Estimated by a model fitted to DFT

According to ML-r2SCAN+rVV10, the Pd₂Si(0001)/CuAu₃(111) interface has a work of interfacial separation of 2.52 J/m^2.